Estimates, from a fitted model

ML-estimated Debye temperature θ_D [K]:
Sn3PtSr 200
Fe0.15Co0.85Se2 330
Se4H16Cu3C3N2O14 310
Hf0.3V0.7 220
CuLaCaO4 (I4/mmm) 450
TaCd0.6Fe0.63Te3 160
Pd2Bi2ZnZr 200
Sr7P4O19 440
Ce2In0.96Sb0.04 170
Cu4MgGe 370
Ca0.53Sr0.47Pd3P 230
Ir4Mg3CaO12 430
Al2CO5 800
Nb0.8Mo0.2 290
Sn0.4Te0.5Pb0.6Se0.5 180
Ni3Rb2Se4 160
Ti4NbS2 440
Ru4LaS12 400
Cs1.7Li0.3NiO2 180
La3Rh29Si4B10 360
RhInSi 330
Cr0.98Co0.02As 370
SmY0.7Sb0.3Te 210
IrPrGe 240